Values estimated by a neural network for possibly hypothetical materials (not first-principles results):

Compound, Theory, Remark, ρ [g/cm³]
amorphous Ba₈₄Sb₁₁Ta₅, ML-r²SCAN+rVV10, a learned potential made the glass, 4.7